Predictions of a model fitted to DFT for possibly hypothetical materials (not calculations)

compound  symmetry  method  highest plasma frequency [eV]
BaLa2Rh  P4mm  ML-r2SCAN  2.67